Estimated by a model fitted to DFT

C (space group Fd-3m), Sb on C's site next to Te on C's site by ML-hybrid DFT (HSE06) (remark: shallow levels aren't counted) → transition level above valence band (+1/0) 4.79 eV